A fitted model's guesses for materials that may not exist:

With an ML model of a dielectric-dependent hybrid + spin-orbit coupling, we obtain for BaZrO3/KNbO3, (001) orientation, at the in-plane lattice constant of Ba0.5Pb0.5Zr0.5Sn0.5O3 (remark: this method failed a lab check) a ΔEc (KNbO3 relative to BaZrO3) of -2.0 eV. With ML-HSE06 + spin-orbit coupling, we obtain for In0.125Al0.3125Ga0.5625P/In0.25Al0.3125Ga0.4375As on Ge(110) (remark: this method failed a lab check) a ΔEv (In0.125Al0.3125Ga0.5625P relative to In0.25Al0.3125Ga0.4375As) of -0.5 eV. With ML-HSE, we obtain for the (10-14) surface plane of RbHoSe2 (R-3m) (from the bulk band edges) (remark: 4f levels left out) a valence band maximum below the vacuum level of 5.0 eV. Calculations on non-crystalline GeSiSe (atomic ratio Ge:Si:Se = 16:20:64) with ML-r2SCAN+D3 (remark: a learned potential made the glass) yield a formation energy per atom (ΔEf) of -0.3 eV/atom. With ML-r²SCAN, we obtain for paired Ba-on-Zr and Zr-on-Ba antisites in Ba6ZrO8 (Fm-3m) (charge: 0) an E_f (close antisite pair) of 2.3 eV. Calculations on the (100) surface of Ca2Ga2SiO6(OH)2 (I-42m) with ML-r2SCAN+rVV10 yield a valence band maximum below the vacuum level of 6.4 eV. Calculations on single-layer ZrS3 on an AuAl2 (111) electrode with ML-r2SCAN+rVV10 with HSE06 band edges (remark: this method failed a lab check) yield an Ec − EF at the interface of 0.2 eV. Calculations on the (331) surface of ZrAuZn2 (Fm-3m) with ML-r²SCAN yield a surface energy per unit area of 1.3 J/m². With an ML model of a learned potential, we obtain for amorphous Si57La30Ti13 oxide a ρ of 3.7 g/cm3. Calculations on a neutral Fe monovacancy in VWCa2Fe2NiSi (P-4m2) (Fe-rich) with ML-r²SCAN yield an energy of formation of 1.2 eV. With an ML model of a dielectric-dependent hybrid + spin-orbit coupling, we obtain for Ag0.5K0.5NbO3/KNb0.75Ta0.25O3, (001) orientation, at the in-plane lattice constant of Ba0.5Ca0.5HfO3 (remark: this method failed a lab check) a ΔEv (K0.5Ag0.5NbO3 relative to KTa0.25Nb0.75O3) of 0.2 eV. With ML-r2SCAN on a learned potential's paths, we obtain for migration of the Nb vacancy in Ti2NbAuC (P4/mmm) (path: the easiest) a diffusion energy barrier of 2.7 eV. With ML-r2SCAN+rVV10 with HSE06 band edges, we obtain for P6/mmm ZrB2(10-11) on F-43m AlSb(110) (remark: this method failed a lab check) an Ec − EF at the interface of 0.9 eV. Calculations on a neutral Ga vacancy in MgAu2Ga (Fm-3m) (Ga-rich) with ML-r²SCAN yield an energy of formation of 0.2 eV. Calculations on ZnInAlTe2Se2 (P1) with ML-r2SCAN+rVV10 yield a shear modulus μ of 21 GPa. With ML-RPBE, we obtain for the (001) surface plane of Ca4RhIn (C2/c) a DFT-RPBE adsorption energy E_ads of H of -0.6 eV.